Surrogate-model predictions for known or invented materials (not simulated directly).

| formula | symmetry | method | result |
|---|---|---|---|
| BiAg₈Sc₇O₁₆ | Cm, monoclinic | ML-r²SCAN, quasi-harmonic to first order | r²SCAN orientation-averaged coefficient of linear thermal expansion at 300 K 5.1 10⁻⁶/K |
| SnCd₂GeP₄ | I4̄, tetragonal | ML-DD-r²SCANH with spin-orbit coupling | estimated electronic band gap 1.45 eV |